According to ML-r²SCAN+rVV10 shifted to the HSE06 gap, IrTe6Cl3 in R-3c has a long-wavelength refractive index of 3.14.
According to ML-r²SCAN+U+rVV10 shifted to the HSE06 gap, Li2Fe3AgBr4Cl8 in C2/m has a long-wavelength refractive index of 1.97.
According to ML-r²SCAN shifted to the HSE06 gap, zirconium oxysulfide in P-6 has a long-wavelength refractive index of 2.63.
According to ML-r²SCAN+rVV10 shifted to the HSE06 gap, AgH8N5O14 in C2/c has a long-wavelength refractive index of 1.70.
According to ML-r²SCAN+rVV10 shifted to the HSE06 gap, Na9P5Se12Sn2Te6 in C2 has a long-wavelength refractive index of 2.69.
At the ML-r²SCAN+rVV10 shifted to the HSE06 gap level, HgNpO8Te2 in C2/m shows a long-wavelength refractive index of 2.01.
At the ML-r²SCAN+U shifted to the HSE06 gap level, Ag2Br4Fe in Cmmm shows a long-wavelength refractive index of 2.06.
At the ML-r²SCAN+U shifted to the HSE06 gap level, NaMn(CO3)2 in P-1 shows a long-wavelength refractive index of 1.78.
At the ML-r²SCAN+rVV10 shifted to the HSE06 gap level, Sn2(AlF4)F3 in P43212 shows a long-wavelength refractive index of 1.68.
At the ML-r²SCAN+U+rVV10 shifted to the HSE06 gap level, Br4Cl2GeK2 in C2/m shows a long-wavelength refractive index of 1.89.
According to ML-r²SCAN+rVV10 shifted to the HSE06 gap, CsAuNpTe3 in Cmcm has a long-wavelength refractive index of 3.00.
According to ML-r²SCAN shifted to the HSE06 gap, AgO8Se2Y in R-3 has a long-wavelength refractive index of 1.78.
At the ML-r²SCAN shifted to the HSE06 gap level, Sr2O(MoO4) in P-1 shows a long-wavelength refractive index of 1.89.
According to ML-r²SCAN+rVV10 shifted to the HSE06 gap, HfNa2Se2Te in Cmcm has a long-wavelength refractive index of 2.53.
According to ML-r²SCAN+rVV10 shifted to the HSE06 gap, C16H40Br6Mg4S5 in I-4 has a long-wavelength refractive index of 1.71.
According to ML-r²SCAN shifted to the HSE06 gap, Ag2BGaO4 in P21/c has a long-wavelength refractive index of 2.01.
At the ML-r²SCAN shifted to the HSE06 gap level, Ge12Si in I-42d shows a long-wavelength refractive index of 3.94.
At the ML-r²SCAN+rVV10 shifted to the HSE06 gap level, Br2Cl2Cs2Mg in I4/mmm shows a long-wavelength refractive index of 1.71.
At the ML-r²SCAN shifted to the HSE06 gap level, lithium perrhenate in Pnma shows a long-wavelength refractive index of 1.89.
At the ML-r²SCAN+rVV10 shifted to the HSE06 gap level, Mg3Be4CdSe8 in P-421m shows a long-wavelength refractive index of 2.28.
At the ML-r²SCAN+rVV10 shifted to the HSE06 gap level, CaF5FrK2 in Immm shows a long-wavelength refractive index of 1.462.
At the ML-r²SCAN+rVV10 shifted to the HSE06 gap level, Cs2Ga4O12Rb2Sn3 in Pbca shows a long-wavelength refractive index of 1.85.
At the ML-r²SCAN shifted to the HSE06 gap + SOC level, Sn6Bi4Sb2Se6S9 in Pm shows a long-wavelength refractive index of 3.97.
At the ML-r²SCAN shifted to the HSE06 gap + SOC level, InNa2Se6Y in P1 shows a long-wavelength refractive index of 2.61.
According to ML-r²SCAN+rVV10 shifted to the HSE06 gap, BiLa3Rb4S8 in R-3m has a long-wavelength refractive index of 2.26.
According to ML-r²SCAN+rVV10 shifted to the HSE06 gap, Ca2PAt in R-3m has a long-wavelength refractive index of 2.44.
At the ML-r²SCAN shifted to the HSE06 gap level, YLaNpO6 in P-31c shows a long-wavelength refractive index of 2.01.
At the ML-r²SCAN shifted to the HSE06 gap level, IrNa3O6Y2 in C2/m shows a long-wavelength refractive index of 1.94.
According to ML-r²SCAN+U shifted to the HSE06 gap, LiNi2O10P3 in P21/m has a long-wavelength refractive index of 1.68.
According to ML-r²SCAN+U shifted to the HSE06 gap, HfMn3O8 in P1 has a long-wavelength refractive index of 2.47.
According to ML-r²SCAN shifted to the HSE06 gap, Al5La3S12 in Ia-3d has a long-wavelength refractive index of 2.36.
According to ML-r²SCAN+U shifted to the HSE06 gap, MgTaCu2O6 in P1 has a long-wavelength refractive index of 2.64.